According to ML-r2SCAN, cubic Bi8 O32 Sb1 V7 (space group P2$_{1}$3) has a bulk modulus of 55 GPa.

At the ML model of a dielectric-dependent hybrid with spin–orbit coupling level, the Bi$_{0.5}$La$_{0.5}$InO$_{3}$/silver niobate heterojunction on AgNbO$_{3}$(001) (remark: this method failed a lab check) shows a hole barrier from the first layer into the second of -0.03 eV.

According to ML-HSE06, hexagonal Ge4 Na9 (space group P6$_{3}$/mmc) has a predicted band gap of 0.00 eV.

According to ML-r2SCAN, the (11-20) surface plane of rhombohedral In1 N1 Rh1 Sr2 (space group R3m) has a surface energy of 0.75 J/m2.

At the ML-r2SCAN+rVV10 level, the (22-1) surface plane of monoclinic Ba2 Na3 S6 U1 (space group C2/m) shows a surface energy of 0.52 J/m2.

According to ML-r2SCAN+rVV10, the (100) surface of K6Mg7ZnAg3Au5 (space group I4/mmm) has a work function of 2.76 eV.

At the ML-r2SCAN level, a-Al$_{36.5}$B$_{5}$O$_{50.9}$N$_{7.6}$ (remark: a learned potential made the glass) shows a static dielectric constant of 8.2.

At the ML-r2SCAN+rVV10 level, trigonal Bi2 Ca9 S2 Si1 (space group P-3m1) shows a predicted band gap of 0.00 eV.